These calculated values have been blurred a little, so none is exact.

If you need the segregation energy ΔE_seg vs. bulk for sample 1 of the contact of amorphous Co₀.₅₀Si₀.₅₀ on silicon with Si replaced by As at plane 4, site 1 (4 Si neighbours), approximate r2SCAN (Ansatz, on VASP's structure) gives -0.9 eV.
Approximate r2SCAN (VASP, on a learned potential's structure, coarse mesh) | a Σ9(221) grain boundary in Cu with S for its tight atom | segregation energy per defect | about -0.4 eV
Density functional theory with approximate PBE0 puts the charge-state transition level (2+/0) referenced to the VBM for Si_Zr-V_O in m-ZrO₂ at 4.51 eV.
In this work, the ΔE relative to the closest pair (lowest found, q = 0, d = 4.4 Å) for Mg_Si-S_C in 4H-SiC (P6₃mc) at the approximate r2SCAN level is about 1.19 eV.
The value we adopt for the approximate HSE06 interface segregation energy E_seg with respect to bulk Ge of Zn_Ge or Zn_Si at the Ge/Si(111) interface (incorporated dose: 1.95x10^14 at/cm2) is 0.13 eV.
Approximate HSE06 charge-state transition level (+/0) referenced to the VBM for F on S's site in 2H-MoS2 (P63/mmc): 0.63 eV.
Using approximate HSE06 + spin-orbit coupling, we find that the valence-band offset (InP minus In₀.₇₅Ga₀.₂₅As₀.₁₈₇₅P₀.₈₁₂₅) for the InP–In₀.₇₅Ga₀.₂₅As₀.₁₈₇₅P₀.₈₁₂₅ heterointerface on a (110) InP substrate is -0.21 eV.
Next is Ga migration by the interstitial mechanism in ZrSiO4 (I41/amd, zircon-type, charge +1), where approximate r2SCAN puts the [0 0 1] migration barrier at 0.19 eV.
With the approximate HSE06 functional, the association energy for neutral defects (positive = bound) for N_O-Cuᵢ in corundum (Al₂O₃) works out to 6.25 eV.
